Calculated results with some random noise added

approximate HSE06 predicts that Si_{i} diffusion in LiTaO3 (space group R3c) (rhombohedral, net charge +4) has a 3D migration barrier of 2.33 eV.
approximate HSE06 gives P on C's site next to P on C's site in C (space group Fd-3m) (remark: P_C–P_C(0) has rearranged away from the named sites; the host may rearrange around P_C–P_C(0)) an E_bind for neutral pair from neutral constituents (isolated defects minus complex) of 1.22 eV.
approximate HSE06 predicts that a defect pair of the H interstitial and interstitial O in HfO2 (space group Pca21) has an E_bind for (H_{i}-O_{i})^{••} formed from H_{i}^{•} + O_{i}^{•} (isolated defects minus complex) of -0.26 eV.
approximate HSE06 predicts that N on As's site next to S on As's site in zinc-blende GaAs (space group F-43m) (remark: the host may rearrange around N_As–S_As(-1)) has an E_bind for (N_{As}-S_{As})′ formed from N_{As}^{×} + S_{As}^{•} + 2 e⁻ (isolated defects minus complex) of -0.09 eV.